Compound & Space group & Case & Theory & Remark & Result \\
\hline
WNiPt6 & I4/mmm & - & ML-r²SCAN & - & bare plasma frequency ω$_{pl}$ 4.05 eV \\
Ga2Si2Rh7 & C2221 & - & ML-r²SCAN & - & ΔE$_f$ -0.60 eV per atom \\
rhombohedral RbK2BiBr6 & R3 & - & ML-r²SCAN+rVV10 & - & electron effective mass 2.30 mₑ \\
Sr2CoWO6 & P21/c & - & ML-r²SCAN+U & - & predicted band gap 2.75 eV \\
glassy (SiO$_2$)$_{0.838}$(MgO)$_{0.115}$(Al$_2$O$_3$)$_{0.047}$ & - & - & ML-r²SCAN+rVV10 & a learned potential made the glass & gravimetric density 2.35 g/cm³ \\
lead pyrophosphate & P$\bar{1}$, No. 2 & - & ML-r²SCAN & - & hole mass 4.2 mₑ \\
Ca(PF$_6$)F & P$\bar{1}$, No. 2 & - & ML-r²SCAN & - & ΔE$_f$ -3.33 eV per atom \\
V$_4$Cr$_6$Rh$_2$Se$_3$S & P$\bar{6}$m2, No. 187 & - & ML-r²SCAN & - & bare plasma frequency ω$_{pl}$ 1.98 eV \\
Ba-Mn-Ni-Rh compound BaMn$_2$NiRh$_2$ & P4/mmm, No. 123 & - & ML-r²SCAN & - & predicted band gap 0.00 eV \\
tungsten rhenium carbide WRe$_3$C$_2$ & P6$_3$/mmc, No. 194 & neutral tungsten vacancy (V$_{W}$), W-rich & ML-r²SCAN & - & defect formation energy 3.90 eV \\
AgAuV2O6 & Cmcm & (130) surface & ML-r²SCAN+U+rVV10 & - & ionization energy 6.63 eV \\
barium lead chromium oxide BaPbCr$_2$O$_5$ & Pca2$_1$, No. 29 & (110) surface, from the bulk band edges & ML-HSE06 & - & ionization energy 4.64 eV \\
ordered In$_{0.875}$Al$_{0.125}$Sb & F$\bar{4}$3m, No. 216 & tellurium at an interstitial site (Te$_{i}$) & an ML model of the study of a defect (r²SCAN+rVV10, against HSE06's band edges) & further charges may be stable & mid-gap defect formation energy in the most favourable chemical-potential limit 2.22 eV \\
LaZn$_5$ deposited on Si(110) & - & - & ML-r²SCAN & - & interfacial energy 0.72 J/m^2 \\
Li-Pd-Cu compound LiPd$_2$Cu & P4/mmm, No. 123 & - & ML-PBEsol & - & K$_0$ 134 GPa \\
Mg$_3$Zn$_2$Si$_2$Ni$_3$ & C2/m, No. 12 & - & ML-r²SCAN & - & average linear thermal expansivity at T = 300 K 14.8 ppm/K \\
rubidium strontium neptunium oxide Rb$_2$Sr$_2$NpO$_6$ & P2$_1$, No. 4 & - & ML-r²SCAN & - & electron effective mass 23.1 mₑ \\
a-SiO$_2$ with a Be$_3$Zn metal gate & - & - & ML-r²SCAN & a learned potential made the glass; this method failed a lab check & effective work function (EWF) 3.84 eV \\
SnO monolayer in contact with ZrSiTe & - & - & ML-r²SCAN+rVV10 & - & W$_{ad}$ (unrelaxed) 0.39 J/m^2 \\
glassy Ti$_{28}$As$_{29}$Sb$_8$S$_{35}$ (at.%) & - & - & an ML model of a learned potential & - & specific mass 4.02 g/cm³ \\
LaSc$_{0.5}$Al$_{0.5}$O$_3$/KTaO$_3$ heterostructure on a (001) PrScO$_3$ substrate & - & - & an ML model of a dielectric-dependent hybrid + SOC & this method failed a lab check & conduction band offset ΔE$_c$ (positive if lower in LaAl$_{0.5}$Sc$_{0.5}$O$_3$) -2.56 eV \\
CdZnTe$_2$(100) [zincblende (110)] deposited on B$_6$As(01$\bar{1}$2) & - & - & ML-r²SCAN+rVV10 & this method failed a lab check & ideal work of separation 1.37 J/m^2 \\
Pd(001)/Re-terminated rhenium diboride-structured ReB$_2$(0001) stack & - & - & ML-r²SCAN+rVV10 & this method failed a lab check & ideal work of separation 5.02 J/m^2 \\
solid solution of sulfur in tantalum at a temperature of 900 K & - & - & ML-r²SCAN & - & segregation free energy at grain boundaries (ΔF$_{seg}$) -2.29 eV \\
glassy Ge$_{12}$Sb$_{40}$Se$_{48}$ (at.%) & - & - & ML-r²SCAN & a learned potential made the glass & ε(0) 25.3 \\
sodium bismuth niobium oxide NaBi$_2$NbO$_6$ & Pa$\bar{3}$, No. 205 & - & ML-HSE06 & - & predicted band gap 4.16 eV \\
α-In$_2$Se$_3$ monolayer (tetrahedral In down) in contact with IrO$_2$(110) & - & - & ML-r²SCAN+rVV10 with HSE06 band edges & this method failed a lab check & Schottky barrier Φ$_n$ 0.74 eV \\
Pm-3m RuAl(110) on I-42d ZnGeAs2(100), fit 2 & - & - & ML-r²SCAN+rVV10 with HSE06 band edges & this method failed a lab check & Schottky barrier Φ$_n$ 0.71 eV \\
Sr$_{10}$As$_2$Se$_7$ & P2$_1$/c, No. 14 & neutral selenium vacancy (V$_{Se}$), Se-rich & ML-r²SCAN & - & defect formation energy 5.07 eV \\
Ca4GeSb & P4/mmm & (103) surface & ML-r²SCAN & - & surface energy 0.57 J/m^2 \\
Co-Al compound CoAl$_3$ & P4$_2$/mnm, No. 136 & - & ML-r²SCAN & - & predicted band gap 0.00 eV \\
Sc$_6$PtTe$_3$Se$_2$ & Pca2$_1$, No. 29 & - & ML-r²SCAN+rVV10 & - & bare plasma frequency ω$_{pl}$ 1.65 eV \\